Surrogate-model predictions

Task: estimate the ML-r2SCAN+rVV10 result for cubic ErNiSb(110) with a trigonal Ag2F(01-11) overlayer (remark: this method failed a lab check: work of separation).
Answer: interface separation energy 2.21 J/m²

Task: estimate the ML-r2SCAN+rVV10 result for Pm-3m VTc(110) on I-42d CdSnAs2(110) (remark: this method failed a lab check: work of separation).
Answer: interface separation energy 2.7 J/m²